We used a machine-learned model to estimate what the named method would give for every value below; these are not calculations or measurements. Some random noise has been added.

Density functional theory with estimated HSE06 puts the binding energy (positive if they attract) (between neutral defects) for C on the As site next to Hf in an interstitial position in CuAu-I ordered In$_{0.5}$Ga$_{0.5}$As (alloy in an ordered configuration) at 1.52 eV.
What does estimated HSE06 give for the association energy for neutral pair from neutral constituents (energy cost of separating the pair) of W on Cu's site next to interstitial F in Cu2O (Pn-3m)? about 2.9 eV.
Using estimated r²SCAN+rVV10, we find that the film-substrate work of separation (including relaxation, with the impurity remaining on the surface where it is more stable) for a film of Pd(111) on CaO(110) with sulfur at 7.7 atoms per nm² at the interface (remark: this method failed a lab check: a work of adhesion's change between two substrates) is 1.3 J/m^2.
Using estimated HSE06, we find that the binding energy (positive if they attract) (between neutral defects) for H on As's site next to Se on As's site in cubic BAs (F-43m) is 1.4 eV.
The estimated r²SCAN prediction for the best-site segregation energy of the S_i defect sitting between the Sc film and the Si(001) surface (remark: an idealized interface) is -5.9 eV.
According to estimated r²SCAN, the segregation energy (energy change on moving the dopant from inside the semiconductor to its most stable interface site) for an interface between ErSi (CrB type) and Si(110) containing a single tantalum interstitial (remark: an idealized interface) equals -1.74 eV.
Within estimated HSE06, the pair binding energy (neutral pair from neutral constituents, energy cost of separating the pair) for a nickel substitutional on zinc adjacent to a molybdenum interstitial in zinc-blende ZnSe comes to 2.6 eV.
What does estimated HSE06 give for the binding energy (positive if they attract) (between neutral defects) of an antimony dopant on a gallium site neighboring interstitial copper (Sb(Ga)–Cu(i)) in CuAu-I ordered InGaAs2 (an ordered alloy)? about 0.06 eV.
If you need the interface segregation energy for arsenic at a site normally held by Si at the interface of Si(001) with an overlayer of TaC (remark: an idealized interface), estimated r²SCAN gives about -1.1 eV.
Q: What is the estimated HSE06 complex binding energy (neutral pair from neutral constituents, energy released on pairing) for the Ni_{Ge}–La_{Ge} center in zinc-blende GeSi (an ordered alloy)? A: about 1.5 eV.
Here the binding energy (positive if they attract) (between neutral defects) for substitutional Li on the Y site complexed with an interstitial H atom in cubic Y2O3 (Ia-3, no. 206) is given by estimated HSE06 as 5.0 eV.
Result for the iron interstitial at the YB2/Si(111) interface (remark: an idealized interface), estimated r²SCAN level, segregation energy (best interface site versus semiconductor bulk, negative values favour pile-up): -1.7 eV.
With exchange and correlation described by estimated HSE06, the Eb for neutral pair from neutral constituents (isolated defects minus complex) for P incorporated on the O sublattice paired with vanadium incorporated on the Sn sublattice in α-SnO (P4/nmm) is 0.69 eV.
The value we adopt for the estimated r²SCAN+rVV10 interfacial work of separation of W(110) in contact with Sc2O3(110) across an interface containing 0.67 ML of nitrogen (remark: this method failed a lab check: a work of adhesion's change between two substrates) is 1.5 J/m^2.
For a system consisting of a complex of a Te-on-Se substitution and a Pt-on-Zn substitution in zinc(II) selenide (ZnSe), the estimated HSE06 E$_{bind}$ (> 0 is attractive) for neutral defects is 0.7 eV.
The estimated HSE06 data give the binding energy (positive if they attract) (between neutral defects) for the complex formed by a vacant O site and a Si-for-Ce substitution in fluorite cerium dioxide as 1.14 eV.
Estimated r²SCAN | beryllium occupying one Si site at the interface of Si(110) with an overlayer of Cu (remark: an idealized interface) | dopant segregation energy | about -1.5 eV
Note on a strontium vacancy complexed with interstitial lithium in tetragonal STO (#140): pairing energy (positive = bound) for neutral pair from neutral constituents with estimated HSE06 is 4.3 eV.
